Estimates, from a fitted model

# ML-estimated highest phonon frequency [cm⁻¹]; ML-estimated bulk modulus [GPa]; ML-estimated volume per atom [Å³]; ML-estimated θ_D [kelvins]; ML-estimated formation enthalpy per atom [eV per atom]
Bi3K13S9Se2 | 301 18.1 32 182 -1.14
NaFC2N2 | 2157 16.8 13.9 273 -0.57
FeH4O0.04C5.96Br2N2 | 3363 13.9 14.8 229 -0.08
Nb3BiO9 | 917 112 12.9 409 -2.52
BaMn2N2 | 546 83 15.6 375 -0.67
NbF | 340 106 14.6 329 -1.60
Sr2.92Ca0.08Al2As4 | 361 49.8 26 274 -1.08
(NH4)2LiAlCl6 [Fm-3m] | 2334 17.2 14.2 283 -1.06